Neither calculated nor measured, every value below is a machine-learned model's estimate of what the named method would find. Some random noise has been added.

The estimated HSE06 functional places the binding energy (neutral pair from neutral constituents, > 0 is attractive) for an O vacancy defect adjacent to an Y atom occupying a Sn lattice site in α-tin monoxide (#129) at 0.44 eV.
With estimated r²SCAN, the separation energy per unit area (after relaxation, impurity kept on the side that minimizes the energy) for the interface between Cu(001) and C-ended WC(0001) containing an amount of sulfur equivalent to 0.12 ML (remark: not checked against measurements) is about 3.39 J/m².
In estimated HSE06, the interstitial trapping energy (energy before capture minus energy after, neutral charge states throughout) associated with tantalum at an interstitial site held at a vacancy whose nearest neighbours include four B in diamond cubic Si is 4.1 eV.
The estimated HSE06 prediction for the binding energy Eb (neutral defects, energy released on pairing) of a defect pair of a Sr-for-In substitution and a Fe interstitial in ZnGaInO₄ (P2/m, ordered alloy) is about 2.65 eV.
Question: For selenium on a host lattice site at the interface of Hf₂Au on Si(110) (remark: an idealized interface), what is the interface segregation energy (lowest-energy interface site minus semiconductor bulk site) in estimated r²SCAN? Answer: -2.5 eV.
The complex binding energy (neutral defects, energy released on pairing) obtained with estimated HSE06 for Si on Ga's site next to interstitial Cu in zinc-blende GaSb (F-43m) is 0.40 eV.
System: the Al(111)/MgF₂(110) junction incorporating 2.5 atoms of chlorine per square nanometre (remark: this method failed a lab check: a work of adhesion's change between two substrates); functional: estimated r2SCAN+rVV10; film-substrate work of separation (including relaxation, with the impurity remaining on the surface where it is more stable): about 0.4 J/m².
Estimated r²SCAN predicts the relaxed film-substrate work of separation for an interface holding 1.0e15 nitrogen atoms per square centimetre between W(110) and SrMoO₃(110) (remark: not checked against measurements) to be about 1.67 J/m².
